The following values are all machine-learning estimates of the named functional's results, rather than calculations or measurements. Some random noise has been added.

Surrogate r2SCAN | an interface between PtGa2 and Si(111) containing interstitial Zn (remark: an idealized interface) | interfacial segregation energy (energy at the preferred interface site, taking the semiconductor interior as zero) | about -1.31 eV
The surrogate r2SCAN+rVV10 result for the work of adhesion (energy per area to part the interface into relaxed surfaces, leaving the impurity where the energy is lower) of the Ta(110)/rock salt-type TiN(110) stack with a sheet density of 4.5e14 O atoms per cm² between the layers (remark: this method has passed no lab check, and failed one on pairs that react) is about 3.2 J/m².
Our surrogate HSE06 estimate of the binding energy (energy released when two neutral defects form a neutral pair) for the nearest-neighbour configuration of Zr occupying one W site and the P_Se substitutional defect in bulk 2H-WSe2 is 0.2 eV.
The surrogate HSE06 value of the overall cluster binding energy (all species neutral, positive when more stable than the fully separated parts) for a cluster of one Bi and one S substituted next to a vacancy in germanium is about 4.1 eV.
